Surrogate-model predictions

m-hafnia, Si–Mg complex (SiO–MgHf) / surrogate HSE06 hybrid DFT (remark: shallow levels aren't counted) / charge-state transition level (+2/0) referenced to the VBM: 3.37 eV